Wherever a method is named below, the value is a machine-learned estimate of what it would give, not a calculation or measurement. Some random noise has been added.

Within the estimated r²SCAN+rVV10 approximation, the relaxed work of separation (impurity left on the energetically preferred surface) for In(101) on C-terminated W2C(110) (ζ-Fe2N structure) with fluorine at a coverage of 0.44 ML trapped beneath the film (remark: this method has passed no lab check, and failed one on pairs that react) takes the value 1.1 J/m^2.
Q: What is the estimated r²SCAN+rVV10 interfacial work of separation (both surfaces relaxed, impurity retained by the one that binds it more strongly) for Mg-terminated KMgF3(001) (cubic perovskite structure) coated with CuZn(110), with a sheet density of 3.2e14 boron atoms per cm² at the boundary (remark: this method failed a lab check: a work of adhesion's change between two substrates)? A: about 0.5 J/m^2.
For Pt(111) in contact with In2O3(11-20) (corundum structure) across an interface containing nitrogen at 1/4 monolayer coverage (remark: not checked against measurements), estimated r²SCAN gives the relaxed interfacial work of separation as 0.6 J/m^2.
For a system consisting of an overlayer of Fe(110) on ZnF2(110) (rutile structure) with 9.7e14 magnesium atoms per square centimetre at the buried interface (remark: not checked against measurements), the estimated r²SCAN interfacial work of separation (both surfaces relaxed, impurity retained by the one that binds it more strongly) is about 0.5 J/m^2.
The short answer is that the estimated r²SCAN relaxed separation work for Co(0001) on Ta-terminated TaN(10-11) (tungsten carbide structure) with 2.5 atoms of chlorine per square nanometre where the two meet (remark: not checked against measurements) is about 1.98 J/m^2.
Within the estimated r²SCAN+rVV10 approximation, the relaxed interfacial work of separation for the Ni(111)/Bi2O3(-101) (bismite structure) junction incorporating 9.9 oxygen atoms per square nanometre (remark: this method failed a lab check: a work of adhesion's change between two substrates) takes the value 0.56 J/m^2.
For an overlayer of In(101) on N-terminated Ta2N(-12-11) (ε-Fe2N structure) with 1.27 ML of hydrogen at the buried interface (remark: this method has passed no lab check, and failed one on pairs that react), we find the estimated r²SCAN+rVV10 relaxed separation work (lower of the values for leaving the impurity on the film or on the substrate) to be 0.85 J/m^2.
If you need the work of separation after relaxation for RuAl(110) on ReB2(11-20) (rhenium diboride structure) with manganese at 0.83 monolayer coverage where the two meet (remark: this method has passed no lab check, and failed one on pairs that react), estimated r²SCAN+rVV10 gives 4.8 J/m^2.
For reference, the estimated r²SCAN interfacial work of separation for Bi(0001) on Mo2N(100) (anti-anatase structure) with sulfur at a dose of 8.9e14 cm^-2 between them (remark: not checked against measurements) is about 0.1 J/m^2.
Question: For Ni(111) deposited over hydrogen at a dose of 7.5e14 cm^-2 on ZrO2(001) (baddeleyite structure) (remark: this method failed a lab check: a work of adhesion's change between two substrates), what is the impurity-modified work of separation in estimated r²SCAN+rVV10? Answer: 1.10 J/m^2.
With the estimated r²SCAN+rVV10 functional, the relaxed separation energy per unit area for the Mg(0001)/Mo2C(111) (ζ-Fe2N structure) interface after the addition of 9.2e14 nitrogen atoms per square centimetre (remark: this method has passed no lab check, and failed one on pairs that react) works out to 2.9 J/m^2.
The estimated r²SCAN prediction for the work of separation (relaxed separated slabs minus the joined interface, per unit area, with the impurity on its preferred side) of the Tl(0001)/Si2N2O(110) (sinoite structure) boundary decorated with 12.9 chlorine atoms per square nanometre (remark: not checked against measurements) is 0.2 J/m^2.
Next is Mo(110) bonded to Mo-terminated Mo2B(001) (CuAl2 structure) with nitrogen at 6.5 atoms per nm² in between (remark: this method has passed no lab check, and failed one on pairs that react), where estimated r²SCAN+rVV10 puts the work of separation (relaxed separated slabs minus the joined interface, per unit area, with the impurity on its preferred side) at 4.55 J/m^2.
With the estimated r²SCAN+rVV10 functional, the work of separation (relaxed, with the impurity staying on whichever surface gives the lower energy) for a film of Cu(001) on SiO2(101) (α-cristobalite structure) with hydrogen impurities at 2.4e14 cm⁻² at the interface (remark: this method failed a lab check: a work of adhesion's change between two substrates) works out to about 0.2 J/m^2.
The relaxed work of separation (cost per unit area of detaching the film, with the impurity on the more favourable face) for the Pt(111)/SnO2(101) (rutile structure) interface after the addition of 9.2e14 atoms/cm² of hydrogen (remark: not checked against measurements), according to estimated r²SCAN, is about 0.5 J/m^2.
Within estimated r²SCAN, the relaxed separation energy per unit area for a layer of Al(111) on a substrate of Al-terminated AlB2(0001) (aluminium diboride structure) with 7.5 atoms/nm² of hydrogen sandwiched between them (remark: not checked against measurements) comes to 0.8 J/m^2.
